Compound & Theory & Remark & Estimated band gap energy by the Tauc method [eV] \\
\hline
amorphous Ba82Ti10Hf8 oxide & ML-r²SCAN with HSE06's shift & a learned potential made the glass; this method failed a lab check & 4.0 \\
amorphous germanium-arsenic-tellurium-selenium (25 at.% Ge, 16 at.% As, 17 at.% Te and 42 at.% Se) & ML-r²SCAN with HSE06's shift & a learned potential made the glass; this method failed a lab check & 1.1 \\